Output of a DFT surrogate for real and hypothetical materials (not simulated directly).

When orthorhombic Y7TmGa15Ir8(010) surface in Cmcm, #63 is calculated with ML-RPBE, the adsorption energy of S by RPBE is -2.09 eV.
We ran ML-RPBE on the (010) surface of Na2W2O7 in Ima2 and found that its adsorption energy of CO by RPBE is -0.36 eV.
We ran an ML model of the study of adsorption in HSE06+D4 (starting from r²SCAN's structures) on the (10-10) surface of TaN in P-6m2 and found that its adsorption energy of O by HSE06+D4 is -2.01 eV.
When orthorhombic YMoS3(100) surface in Pnma, #62 is calculated with an ML model of the study of adsorption in HSE06+D4 (starting from r²SCAN+rVV10's structures), the adsorption energy of Cl by HSE06+D4 is -1.42 eV.
When orthorhombic LaCuZn2(001) surface in Cmcm, #63 is calculated with ML-r²SCAN, the adsorption energy of H by r2SCAN is -0.66 eV.
We ran an ML model of the study of adsorption in HSE06+D4 (starting from r²SCAN's structures) on hexagonal Zn2MnIr5V2(10-11) surface in P63/mmc, #194 and found that its adsorption energy of H2O by HSE06+D4 is -0.88 eV.
When rhombohedral GdTaC2(0001) surface in R-3m, #166 is calculated with ML-RPBE, the adsorption energy of Cl by RPBE is -2.52 eV.
When monoclinic CaAu2Sb2(210) surface in P21/m, #11 is calculated with an ML model of the study of adsorption in HSE06+D4 (starting from r²SCAN's structures), the adsorption energy of H by HSE06+D4 is 0.00 eV.
We ran ML-RPBE on trigonal Sc2TaS5(0001) surface in P-3, #147 and found that its adsorption energy of H by RPBE is 0.25 eV.
We ran an ML model of the study of adsorption in HSE06 (starting from r²SCAN's structures) on the (110) surface of Fe5AlS8 in F-43m and found that its adsorption energy of OH by HSE06 is 0.22 eV.
When tetragonal BaAg2Pa2S7(103) surface in I4/mmm, #139 is calculated with an ML model of the study of adsorption in HSE06 (starting from r²SCAN's structures), the adsorption energy of F by HSE06 is -0.47 eV.
When hexagonal VPd6Au2(20-21) surface in P-62m, #189 is calculated with an ML model of the study of adsorption in HSE06 (starting from r²SCAN's structures), the adsorption energy of S by HSE06 is -1.94 eV.
We ran an ML model of the study of adsorption in HSE06+D4 (starting from r²SCAN's structures) on rhombohedral TaV2GaSi2Ni(0001) surface in R-3, #148 and found that its adsorption energy of OH by HSE06+D4 is -1.30 eV.
When orthorhombic HfPd6Cu5(132) surface in Cmmm, #65 is calculated with ML-RPBE, the adsorption energy of CO by RPBE is -1.09 eV.
When the (151) surface of PdAg2S in Cmcm is calculated with an ML model of the study of adsorption in HSE06 (starting from r²SCAN's structures), the adsorption energy of H by HSE06 is -0.06 eV.
When tetragonal MgRu4As2(211) surface in P42/mnm, #136 is calculated with ML-r²SCAN, the adsorption energy of NH2 by r2SCAN is -0.64 eV.
When orthorhombic Sc2S3(100) surface in Fddd, #70 is calculated with ML-RPBE, the adsorption energy of N by RPBE is 1.58 eV.
We ran ML-RPBE on the (10-11) surface of Y6Cu2Ag in P-62m and found that its adsorption energy of CO by RPBE is -2.61 eV.
We ran ML-RPBE on cubic Li2RhBi(111) surface in F-43m, #216 and found that its adsorption energy of H by RPBE is -0.36 eV.
When monoclinic InAl2As3(010) surface in Cc, #9 is calculated with an ML model of the study of adsorption in HSE06 (starting from r²SCAN's structures), the adsorption energy of CO by HSE06 is -0.52 eV.
When trigonal LiNb9C6S6(0001) surface in P-31m, #162 is calculated with ML-RPBE, the adsorption energy of CO by RPBE is -0.40 eV.
When the (10-1) surface of Rh2Pt5 in C2/m is calculated with ML-RPBE, the adsorption energy of OH by RPBE is 0.59 eV.
When orthorhombic ScAl4Re2SiRh(113) surface in Cmmm, #65 is calculated with ML-RPBE, the adsorption energy of OH by RPBE is -1.27 eV.
When rhombohedral Ta3Se4(10-11) surface in R-3, #148 is calculated with ML-RPBE, the adsorption energy of H by RPBE is -0.39 eV.